{"compound": "MgZnSe2", "space_group": "Pmn21, #31", "method": "ML-DFT-r2SCAN", "second-order elastic constant C44 [GPa]": 20}
{"compound": "BiCuAuS4", "space_group": "Imma, #74", "method": "ML-DFT-r2SCAN", "second-order elastic constant C44 [GPa]": 18}
{"compound": "CrIrGe", "space_group": "I4/mmm, #139", "method": "ML-DFT-r2SCAN", "second-order elastic constant C44 [GPa]": 85}
{"compound": "Ca2Pd7Al12", "space_group": "P63cm, #185", "method": "ML-DFT-r2SCAN", "second-order elastic constant C44 [GPa]": 47}
{"compound": "Hf2Cr3Ni5S6O34", "space_group": "P1, #1", "method": "ML-r²SCAN+U", "second-order elastic constant C44 [GPa]": 52}
{"compound": "CaPtZn3", "space_group": "Cmcm", "method": "ML-DFT-r2SCAN", "second-order elastic constant C44 [GPa]": 27}
{"compound": "In8As2P3CSe2", "space_group": "R32, #155", "method": "ML-DFT-r2SCAN", "second-order elastic constant C44 [GPa]": 28}
{"compound": "Hg3Te2Se", "space_group": "P-3m1, #164", "method": "ML-r²SCAN+rVV10", "second-order elastic constant C44 [GPa]": 13}
{"compound": "YScIn6", "space_group": "P4/mmm, #123", "method": "ML-DFT-r2SCAN", "second-order elastic constant C44 [GPa]": 26}
{"compound": "MnAs2TeO8", "space_group": "Cmmm, #65", "method": "ML-r²SCAN+U", "second-order elastic constant C44 [GPa]": 88}
{"compound": "ZrPdSi3", "space_group": "P2/m, #10", "method": "ML-DFT-r2SCAN", "second-order elastic constant C44 [GPa]": 80}
{"compound": "HfVCu2Ge2Pt2", "space_group": "P4mm, #99", "method": "ML-DFT-r2SCAN", "second-order elastic constant C44 [GPa]": 78}